Machine-learning estimates, not calculations

At the ML-estimated r²SCAN+rVV10 level, SrNbO$_{3}$ (010) on top of CaHI (001) (remark: this method failed a lab check: work of separation) shows an ideal work of separation of 0.78 J m-2.
According to ML-estimated r²SCAN+rVV10, V$_{2}$C (010) on top of NiTe$_{2}$ (0001) has an ideal work of separation of 2.29 J m-2.
At the ML-estimated r²SCAN+rVV10 level, Hf$_{2}$N$_{2}$S (0001) on top of Li$_{2}$Te (110) shows an ideal work of separation of 0.67 J m-2.
According to ML-estimated r²SCAN+rVV10, Ti$_{2}$GaC (0001) on top of cubic CuI (100) (remark: this method failed a lab check: work of separation) has an ideal work of separation of 2.22 J m-2.
According to ML-estimated r²SCAN+rVV10, BaAg$_{5}$ (10$\bar{1}$0) on top of CrO$_{2}$ (100) has an ideal work of separation of 2.33 J m-2.
At the ML-estimated r²SCAN+rVV10 level, Zr$_{3}$AlN (021) on top of LaPb$_{3}$ (100) shows an ideal work of separation of 2.27 J m-2.
According to ML-estimated r²SCAN+rVV10, HfGeO$_{4}$ (001) on top of Cr$_{2}$O$_{3}$ (10$\bar{1}$1) has an ideal work of separation of 1.83 J m-2.
At the ML-estimated r²SCAN+rVV10 level, AlTi$_{4}$N$_{3}$ (0001) on top of HfB$_{12}$ (110) shows an ideal work of separation of 5.48 J m-2.
At the ML-estimated r²SCAN+rVV10 level, ZrN (100) on top of YIr$_{2}$ (100) shows an ideal work of separation of 2.81 J m-2.
According to ML-estimated r²SCAN+rVV10, I4/mcm Ta2Si(101) on Pnma HfSi(001) has an ideal work of separation of 3.37 J m-2.
At the ML-estimated r²SCAN+rVV10 level, TbTe (100) on top of HfSiO$_{4}$ (101) (remark: this method failed a lab check: work of separation) shows an ideal work of separation of 1.09 J m-2.
According to ML-estimated r²SCAN+rVV10, cubic ZrO$_{2}$ (111) on top of KDyS$_{2}$ (10$\bar{1}$4) has an ideal work of separation of 0.63 J m-2.
According to ML-estimated r²SCAN+rVV10, ZnCr$_{2}$O$_{4}$ (100) on top of SrF$_{2}$ (110) has an ideal work of separation of 1.08 J m-2.
At the ML-estimated r²SCAN+rVV10 level, CoAl(110) on SrMoO4(001) (scheelite structure) (remark: this method failed a lab check: a work of adhesion's change between two substrates) shows an ideal work of separation of 0.76 J m-2.
At the ML-estimated r²SCAN+rVV10 level, Al (111) on top of Si (100) (remark: this method failed a lab check: work of separation) shows an ideal work of separation of 1.76 J m-2.
According to ML-estimated r²SCAN+rVV10, MgGeN$_{2}$ (010) on top of CaZnF$_{4}$ (001) has an ideal work of separation of 2.11 J m-2.
At the ML-estimated r²SCAN+rVV10 level, FeAl$_{6}$ (001) on top of rhombohedral Ga$_{2}$O$_{3}$ (10$\bar{1}$1) (remark: this method failed a lab check: work of separation) shows an ideal work of separation of 2.73 J m-2.
According to ML-estimated r²SCAN+rVV10, P42/mnm IrO2(110) on I-42m V3S(110) has an ideal work of separation of 4.21 J m-2.
At the ML-estimated r²SCAN+rVV10 level, P63/mmc NiAs(10-10) on P63/mmc Co(10-11) shows an ideal work of separation of 2.64 J m-2.
According to ML-estimated r²SCAN+rVV10, P21/m Nb2Se3(10-1) on I41/amd CaCrO4(101) (remark: this method failed a lab check: work of separation) has an ideal work of separation of 0.53 J m-2.
At the ML-estimated r²SCAN+rVV10 level, Fm-3m Pb(100) on P-3m1 Ge2As2Te5(0001) (remark: this method failed a lab check: work of separation) shows an ideal work of separation of 0.51 J m-2.
According to ML-estimated r²SCAN+rVV10, R-3c LaCuO3(10-14) on Fd-3m LuIr2(110) has an ideal work of separation of 4.27 J m-2.
At the ML-estimated r²SCAN+rVV10 level, P63/mmc NiSb(10-11) on Fd-3m Ge(100) (remark: this method failed a lab check: work of separation) shows an ideal work of separation of 2.36 J m-2.
At the ML-estimated r²SCAN+rVV10 level, Im-3m Fe(100) on P6/mmm AlB2(10-12) shows an ideal work of separation of 3.85 J m-2.